Estimates, from a fitted model

# ML-estimated band gap [electronvolts]; ML-estimated volume per atom [Å³ per atom]
EuN6O10 is 2.55, 13.89
K2IrO3 is 0.36, 16.15
tetragonal ZnGeTl2Se4 (No. 82) is 1.54, 26.2
Sr10Ba2YTlTe14 is 2.51, 36.7
BaV2Nb2O11 is 2.09, 14.98
cubic In2FeS3.43Se0.57 (No. 227) is 1.27, 22.3
SrCrBO4 is 2.99, 11.50
Mn2Ru3O8 is 0.87, 11.04
Rb2SiSe3 is 2.71, 33.3
Rb2TeBr3.49Cl2.51 is 2.16, 32.8
In0.1Ga0.9Sb is 0.63, 29.1
Sr4Tb3InO10 is 4.59, 15.62
Rb4La6Ge3O17 is 5.01, 16.46
Ba2TiAg2Se5 is 1.01, 26.0
Zr3Ag3AsSe7S3 is 1.13, 22.8
FeBiBS4 is 1.27, 19.85
SrZn5Sb4 is 0.08, 25.2
CeFe3.2Os0.8P12 is 0.11, 14.22
Ge0.98Si0.02Se is 1.20, 23.1
TcPbO4 is 2.62, 15.22
KGdHgTe3 is 1.66, 34.0
B0.04Bi1.96S3 is 1.23, 25.0
Sn0.97B0.03O2 is 3.87, 11.74
Ge0.2Sn0.8O is 1.62, 17.61